Within ML-r2SCAN, Sr6N3HBr2 (space group P-3m1) is found to have an electron effective mass of 0.8 electron masses. Within ML-r²SCAN+U, SrNiPdO4 (space group Imma) is found to have an electron effective mass of 1.2 electron masses. Within ML-r2SCAN, NiSiF6 (space group P-31c) is found to have an electron effective mass of 35 electron masses. K2Bi2Te3S (space group C2/c) was studied in ML-r²SCAN+rVV10, where its electron effective mass equals 0.23 electron masses. La2(CN2)3 (space group R-3c) was studied in ML-r2SCAN, where its electron effective mass equals 2.1 electron masses. Within ML-r2SCAN, CeZrN2Te (space group P2_1/m) is found to have an electron effective mass of 15 electron masses. Within ML-r²SCAN+rVV10, Cs3YU2Te6 (space group C2/m) is found to have an electron effective mass of 0.4 electron masses. KPr2AgS4 (space group Cmcm) was studied in ML-r2SCAN, where its electron effective mass equals 0.8 electron masses. Within ML-r²SCAN+rVV10, Cs4H6C9Br5 (space group Amm2) is found to have an electron effective mass of 1.6 electron masses. Ga4PdH6 (space group R-3c) was studied in ML-r2SCAN, where its electron effective mass equals 0.4 electron masses. C8H4BrN2OIn (space group P2_1/c) was studied in ML-r²SCAN+rVV10, where its electron effective mass equals 6 electron masses. ZnCd2Se3 (space group P-31m) was studied in ML-r²SCAN+rVV10, where its electron effective mass equals 0.13 electron masses. Sc6Zn3Bi4Sb4Au3 (space group I-43d) was studied in ML-r2SCAN, where its electron effective mass equals 0.5 electron masses. Li3Ni4VO8 (space group C2/m) was studied in ML-r²SCAN+rVV10, where its electron effective mass equals 2.4 electron masses. In4SnS4 (space group Pa-3) was studied in ML-r²SCAN+rVV10, where its electron effective mass equals 0.18 electron masses. KMnBi (space group P4/nmm) was studied in ML-r²SCAN+rVV10, where its electron effective mass equals 0.4 electron masses.